Estimates, from a fitted model

Columns: ML-estimated compression modulus [gigapascals]; ML-estimated thermal conductivity [W/(m K)]; ML-estimated formation enthalpy [eV/atom]; ML-estimated highest Γ-point phonon frequency [cm⁻¹]; ML-estimated volume per atom [Å³ per atom]
Mn3Fe2F14 is 21.2 2.95 -2.7 615 12.98
Be3Bi2 is 60 7.1 0.12 510 18.75
Li4Si24 is 87 12.1 -0.07 506 18.21
Gd0.01Yb0.99 is 16.2 1.51 -0.03 117 41.5
AlCsGeO4 is 46.1 2.49 -2.6 946 17.23
PtI2 is 21.7 2.54 -0.16 190 32.3
Zr2MnOsPb2O10 is 103 1.46 -2.3 810 13.34
Yb2Se4Hg is 61 1.13 -1.4 203 26.9
GdCoO3 is 177 5.6 -2.6 669 10.54
CsZnF3 is 43.3 2.01 -2.9 415 17.15
Ti0.8V0.2 is 105 14.0 0.00 278 16.77
Pr0.9La0.1As2 (P2_1/c, monoclinic) is 69 1.33 -1.1 236 24.1
Ba4Sb3 is 31.5 0.73 -1.2 139 40.4
CrAsSe is 53 3.89 -0.46 312 19.12
YbVIn5Mo7Rh is 158 3.95 -0.11 306 17.86
PrAgSn is 66 2.12 -0.64 168 25.0
Ta4Fe2O11 is 194 3.33 -2.7 873 11.62
Fe9Co17Ir2 is 182 58 -0.07 293 11.85
Ni2.7Cu0.3AsPd0.175 (Pm-3m, cubic) is 168 14.0 -0.27 305 12.03
Zn0.96Cu0.03Ba0.002Pb0.008CO3 is 124 3.32 -1.7 1490 9.57
Na4Fe0.5Mn0.5S3 is 35.0 2.08 -1.2 336 22.2
Cs0.997Na0.003AlSiO4 is 48.0 2.18 -3.1 1070 16.26
VIn2O4 is 135 3.98 -2.1 700 12.85
MgP2O4 is 52 4.92 -2.4 1097 12.89
TiGeOs2 is 272 12.0 -0.50 264 13.91
Na2VSnGe5 is 51 1.75 -0.16 293 20.9
Hf2Mo3N is 235 21.2 -0.61 569 15.42
InBi2Ge4 is 48.8 7.6 0.01 211 25.6
NiN2 is 208 31.9 0.24 1133 8.34
FeMo2 is 255 15.1 0.05 316 14.12
SrV2Co2Ag2O9 is 93 1.31 -1.9 856 12.77
Tl2S3 is 23.9 0.74 -0.24 386 25.8